Predictions of a model fitted to DFT for real and hypothetical materials (not first-principles results)

crystal & symmetry & functional & R(550 nm) [%] \\
\hline
Ca$_{2}$AgGe$_{3}$ & Fmmm, No. 69 & ML-DFT (r2SCAN) & 46 \\
Ba2SiBiSb & Pmmn & ML-r²SCAN+rVV10 & 41 \\
Ti$_{4}$GaSbN$_{2}$ & P-6m2, No. 187 & ML-DFT (r2SCAN) & 55 \\
Mg$_{6}$Cu$_{6}$In & Immm, No. 71 & ML-DFT (r2SCAN) & 80 \\
In$_{4}$Sn$_{5}$Ga & C2/m, No. 12 & ML-DFT (r2SCAN) & 84 \\
La$_{31}$ZrAl$_{2}$V$_{3}$W$_{3}$ & P4mm, No. 99 & ML-DFT (r2SCAN) & 65 \\
LaAg$_{6}$In$_{4}$ & P-6, No. 174 & ML-DFT (r2SCAN) & 64 \\
Ta$_{2}$Mn$_{2}$SiGeRh$_{2}$ & P4/mmm, No. 123 & ML-DFT (r2SCAN) & 54 \\
MoCu5 & Cmmm & ML-DFT (r2SCAN) & 61 \\
SrAs2Sb & P21 & ML-r²SCAN+rVV10 & 40 \\
Ca$_{2}$La$_{5}$Al$_{2}$Pd$_{4}$ & P-3m1, No. 164 & ML-DFT (r2SCAN) & 56 \\
VTe$_{2}$S & Pm, No. 6 & ML-DFT (r2SCAN) & 46 \\
LaTaCo$_{8}$Ge$_{2}$ & Cmmm, No. 65 & ML-DFT (r2SCAN) & 56 \\
SrCaZn$_{2}$ & P4/mmm, No. 123 & ML-DFT (r2SCAN) & 58 \\
Sr2In6Bi3Pd2 & I-42m & ML-r²SCAN+rVV10 & 60 \\
NbRh$_{14}$Al & Cmmm, No. 65 & ML-DFT (r2SCAN) & 74 \\